These calculated values have been blurred a little, so none is exact

Within approximate HSE06, Ca on the Hf sublattice as a nearest neighbour of the Si-on-Hf substitution in monoclinic HfO2 (remark: some electrons of Ca_Hf–Si_Hf(-3) may be the host's own) is found to have a binding energy (attraction positive) for Ca_Hf(-2) + Si_Hf(-1) → Ca_Hf–Si_Hf(-3) of 0.61 eV.

A complex of a Ge_Si substitution and an O_i interstitial in alpha-quartz SiO2 in P3221 was studied in approximate HSE06, where its binding energy (positive if they attract) (Ge_Si(0) + O_i(+1) → Ge_Si–O_i(+1)) equals 0.13 eV.

Within approximate HSE06, N on O's site next to Si on Ga's site in monoclinic Ga2O3 is found to have a binding energy (positive if they attract) (N_O(+1) + Si_Ga(+1) → N_O–Si_Ga(+2)) of -0.79 eV.